Estimates for ideal, clean interfaces

Ho (10-11) on a NbRu (101) substrate by estimated r2SCAN+rVV10 => work per unit area to separate the interface into two free surfaces 3.41 J/m^2
F-43m AlP(100) on Fd-3m Ge(100) by estimated r2SCAN+rVV10 => work per unit area to separate the interface into two free surfaces 1.78 J/m^2